Estimates from a network trained on simulations for possibly hypothetical materials

- film of Al(100) [Fm-3m] on RbGeI3(100) [Pm-3m]: ML-r2SCAN+rVV10 interface dipole -0.57 eV
- KSbSi2Se6 in P21: ML-r2SCAN with spin–orbit coupling SOC-induced valence-band spin splitting 43.13 meV
- Ca4Ag3Te2 in P-3m1: ML-r2SCAN first (lowest) plasmon energy 10.8 eV
- Dy2TiSnO7 in C2/m: ML-PBEsol cell volume per atom 12.0 Å3/atom
- NiPdZn6 in P4/mmm: ML-r2SCAN (remark: probably metallic, and in good metals electrons carry most of the heat) minimum lattice thermal conductivity κ_min 0.90 W/m-K
- Tb2NF3 in C2/m: ML-HSE06 (remark: 4f levels left out) estimated smallest direct gap 3.88 eV
- MnFe3N4 in R3m: ML-r2SCAN net magnetization 0.008 T
- KLiThI6 in P-31c: ML-r2SCAN+rVV10 shifted to the HSE06 gap direct optical absorption onset E_onset at 10 μm⁻¹ 4.39 eV